At the ML-r2SCAN level, an amorphous SiO2/HfO2 stack with an oxide layer whose cations are 50% tantalum and 50% niobium (remark: a learned potential made the glass; this method failed a lab check; the HfO2 is largely crystalline) shows a threshold shift of -0.222 V.